All values below are estimates from a machine-learned model of what the named method would give, not calculations or measurements. Some random noise has been added.

For the Ru_i defect held at a vacant site bordered by one S in substitutional positions in Ge (remark: all defects neutral), ML-predicted HSE gives the stepwise interstitial binding energy as 3.7 eV.
At the ML-predicted HSE level, the pair binding energy (neutral defects, positive = bound) for the Sc–Pt complex (Sc_Si–Pt_i) in zincblende Si0.5Ge0.5 (modeled as an ordered alloy) is 2.26 eV.
In this work, the association energy (positive means attraction) for neutral pair from neutral constituents for Cr on Si's site next to interstitial Au in zinc-blende SiGe (F-43m, an ordered alloy) at the ML-predicted HSE level is 2.69 eV.
We report the ML-predicted HSE E_bind (positive means attraction) for neutral defects for Pd at an interstitial site complexed with W at an interstitial site in zinc blende GeSi (F-43m, long-range-ordered alloy) as about 0.7 eV.
Our ML-predicted HSE estimate of the binding energy of the complex (neutral defects, positive if bound) for the complex formed by a palladium substitutional on germanium and a beryllium substitutional on silicon (Pd_Ge–Be_Si) in zinc blende Si₀.₅Ge₀.₅ (F4̄3m, #216, ordered alloy structure) is 0.5 eV.
Density functional theory with ML-predicted HSE puts the complex binding energy (neutral pair from neutral constituents, isolated defects minus complex) for Mn on Ge's site next to Y on Ge's site in diamond-cubic Ge (Fd-3m) at about 1.73 eV.
Entry for O on Si's site next to interstitial Pd in diamond cubic Si (Fd-3m): ML-predicted HSE E<sub>bind</sub> (positive if bound) for neutral pair from neutral constituents = 2.3 eV.
ML-predicted HSE interstitial binding energy (relative to the existing neutral cluster and a distant neutral interstitial, positive if bound) for the Pt interstitial attached to a single Al4V defect in diamond-cubic germanium: 4.1 eV.
Result for a Pd substitutional on Si adjacent to a Ni substitutional on Ge in zinc-blende Si0.5Ge0.5 (No. 216, chemically ordered alloy), ML-predicted HSE level, binding energy (positive if they attract) (between neutral defects): 0.6 eV.
In ML-predicted HSE, the binding energy of the complex (energy cost of separating the pair) for neutral defects associated with a defect pair of interstitial Ta and substitutional Se on the Si site in zinc-blende Si₀.₅Ge₀.₅ (atomically ordered alloy) is about 0.8 eV.
As for H on Si's site next to interstitial Zn in zinc-blende SiGe (F-43m, an ordered alloy), the binding energy (positive if they attract) (between neutral defects) with ML-predicted HSE comes out at 4.2 eV.
At the ML-predicted HSE level, the binding energy (positive if they attract) (between neutral defects) for Li_i-Li_i in zincblende SiGe (#216, long-range-ordered alloy) is about 0.9 eV.
We report the ML-predicted HSE trapping energy (energy released when the neutral cluster binds one more neutral interstitial) for the Al_i defect attached to a vacancy whose nearest neighbours include four S in diamond cubic Si as 1.1 eV.
Question: For a single CSi2V defect in Ge (remark: all defects neutral), what is the overall binding energy in ML-predicted HSE? Answer: 0.0 eV.
